Learned estimates of DFT results for materials that may not exist (not simulated directly)

Calculations on Y5Te3 in Pnma with ML-DFT (r2SCAN) yield a compression modulus of 61 GPa.
With ML-r2SCAN+rVV10, we obtain for non-crystalline Hf36Ge46Sb18 (remark: a learned potential made the glass) a formation energy of -0.29 eV atom⁻¹.
With ML-DFT (r2SCAN), we obtain for Mg2CdO3 in Fdd2 (remark: without LO-TO splitting) a highest phonon wavenumber at q = 0 (without LO–TO splitting) of 593 1/cm.
Calculations on amorphous Ni58Fe25B17 with ML-DFT (r2SCAN) (remark: a learned potential made the glass) yield a mass per unit volume of 8.15 g/cc.
With ML-r2SCAN+rVV10, we obtain for a (001) slab of IrO(NO3)2 in #11 an ionization potential of 7.40 eV.
Calculations on non-crystalline W9Ta8N83 with ML-DFT (r2SCAN) (remark: a learned potential made the glass; the modulus is about 15% above a fully relaxed glass's) yield a Young's modulus of elasticity of 62 GPa.
With ML-DFT (r2SCAN), we obtain for amorphous Se64Al36 oxynitride with 12% N (remark: a learned potential made the glass) an estimated E_g including tail states of 2.86 eV.
With ML-DFT (r2SCAN), we obtain for amorphous Al43Si34Sc23 oxide (remark: a learned potential made the glass) a formation energy of -3.17 eV atom⁻¹.
With ML-r2SCAN with HSE06 band edges, we obtain for Pr at the Cu position in KBi2CuS4 in #36 (under the most favorable growth conditions for the defect) (remark: further charges may be stable) a formation energy ΔE_f with the Fermi level at the center of the bandgap of 1.66 eV.
With ML-DFT (r2SCAN), we obtain for a neutral La vacancy in La3In2 in #148 (La-rich growth conditions) an E_f of 1.60 eV.
With ML-DFT (r2SCAN), we obtain for AlGaN2(10-10) contacted by Ir2Si a γ_int of 1.53 J/m2.
With ML-r2SCAN+U, we obtain for YScAl2Au4O12 in P-3 an electron effective mass of 1.91 m_0.
With ML-DFT (r2SCAN), we obtain for TiSr on amorphous ZrO2 (remark: a learned potential made the glass; this method failed a lab check) a gate electrode EWF of 3.56 eV.
Calculations on Th2COSe in #225 (T = 300 K) with ML-DFT (r2SCAN) yield a lattice thermal conductivity κ_l in the absence of isotopic disorder of 10.4 W/m-K.
With ML-DFT (r2SCAN), we obtain for TiTaO3F3 in #62 a G of 50 GPa.
Calculations on a (114) slab of Pt12Ir3Sb in #123 with ML-DFT (r2SCAN) yield a WF of 5.42 eV.
With ML-DFT (r2SCAN), we obtain for Ba6RhPd3 in #14 a Drude plasma frequency of 1.72 eV.
With ML-r2SCAN+rVV10, we obtain for BiAuSe2 in #10 a m_h* of 0.54 m_0.
With an ML model of an optimally tuned hybrid with spin-orbit coupling, we obtain for CsSnIO6 in #149 an estimated band gap E_g of 5.86 eV.
Calculations on the interface of β-Ga1.25Al0.75O3 with β-In0.5Al0.5GaO3 on a (−201) β-AlGaO3 substrate with an ML model of a dielectric-dependent hybrid + spin-orbit coupling (remark: this method failed a lab check) yield a valence band offset of the first layer with respect to the second layer of -0.60 eV.
With ML-hybrid DFT (HSE06), we obtain for N at the O position in BaSr2GaO4F in #140 (remark: further charges may be stable) a charge-state transition level (-1/0) referenced to the VBM of 2.64 eV.
Calculations on the bismuth oxychloride (001) (matlockite structure)–vanadium(110) interface with ML-r2SCAN+rVV10 with HSE06 band edges yield a Φ_Bn of 0.04 eV.
With ML-r2SCAN+rVV10, we obtain for a bilayer of SnAs2O4 (remark: this method failed a lab check) a reversible work of separation per unit interface area of 0.355 J/m2.
Calculations on Ca3(ScO3)2 in #2 with ML-hybrid DFT (HSE06) yield an ion-clamped dielectric constant of 3.56.
With ML-DFT (r2SCAN), we obtain for Mg2Rh5Si3 in #36 a compression modulus of 174 GPa.
Calculations on gallium antimonide (001) contacted by Ag3Sb with ML-r2SCAN with HSE06 band edges (remark: this method failed a lab check) yield a Φ_Bn of 0.46 eV.
With ML-r2SCAN+rVV10, we obtain for CsCu5O3 in R-3m a compression modulus of 31.9 GPa.
Calculations on CaFe2Ge2 in #139 with ML-DFT (r2SCAN) yield a bulk resistivity at room temperature of 43.4 uOhm cm.
Calculations on Li at the Mg position in magnesium orthogermanate (Mg2GeO4) in #74 with ML-DD-RSH-CAM (remark: further charges may be stable) yield a charge-state transition level (-1/0) referenced to the VBM of 2.67 eV.
With ML-DFT (r2SCAN), we obtain for InGa7Co14Ni2 in #63 a compression modulus of 176 GPa.
With ML-r2SCAN with HSE06 band edges, we obtain for Mg on Cu's site in Cu3NbSe2S2 in Cmm2 (remark: further charges may be stable) a charge-state transition level (0/+1) referenced to the VBM of 1.62 eV.
Calculations on interstitial Na diffusion in ureyite (NaCrSi2O6) (ion charge: 1, path: the easiest) with ML-r2SCAN+U on a learned potential's paths yield a migration barrier of 0.70 eV.